Crystal; Space group; Case; Theory; Remark; Result
amorphous SiO2/HfO2 with an oxide layer of 50% Ge and 50% Ra; -; -; ML-r2SCAN; "a learned potential made the glass; this method failed a lab check; the HfO2 is largely crystalline"; threshold voltage shift -0.783 V
Pd4Cu3Ti2F13; Pmma, no. 51; -; ML-r2SCAN; -; formation energy per atom -2.10 eV atom⁻¹
TaGdO4; I41/a, no. 88; -; ML-r2SCAN; -; directionally averaged lattice thermal conductivity κl at 300 K for a monoisotopic composition (Peierls–Boltzmann equation, r2SCAN) 4.2 W/(m K)
amorphous Sc69Si19La12 oxide; -; -; ML-r2SCAN; a learned potential made the glass; formation energy E_f -3.47 eV atom⁻¹
Ti12Si9SnGe2; Cmmm, no. 65; (010) surface; ML-RPBE; -; O adsorption energy (RPBE) -0.19 eV
TaFeO4; C2/m, no. 12; (001) surface; ML-r2SCAN+U; -; ionisation energy 6.67 eV
UZn3O6; R3, no. 146; -; ML-HSE06; -; estimated electronic band gap 3.58 eV
CdSe(000-1) contacted by CoAl; -; -; ML-r2SCAN; -; interfacial energy per unit area (γ_int) 1.00 J m⁻²
Al12Cd2In3Sb15As8; P-1; Al and In on each other's sites, charge: 0; ML-r2SCAN+rVV10; -; formation energy of a close antisite pair -0.07 eV
TiScCuO4; C2/m, no. 12; -; ML-r2SCAN; without LO-TO splitting; top zone-centre optical mode 742 cm⁻¹
Cu2O(111) (Pn-3m) grown on AgInTe2(110) (I-42d); -; -; ML-r2SCAN+rVV10; this method failed a lab check; work of separation W_sep 1.02 J m⁻²
DyLaBrClO2; P21/m, no. 11; -; ML-r2SCAN+rVV10; -; modulus of rigidity (G) 26.5 GPa
MnZnF4; I-4m2, no. 119; -; ML-HSE06; -; estimated electronic band gap 4.53 eV
Zn3Nb2Te; R-3m, no. 166; -; ML-r2SCAN; -; estimated electronic band gap 0.00 eV
Ge2TeSe; R3m, no. 160; selenium self-interstitial (Se_i); ML-HSE06; further charges may be stable; (-/0) CTL above the VBM 0.05 eV
Pd2Ti3Se7Te; Cm; (11-1) surface; ML-BEEF-vdW, on RPBE's structures; -; BEEF-vdW hydrogen adsorption energy E_ads 0.11 eV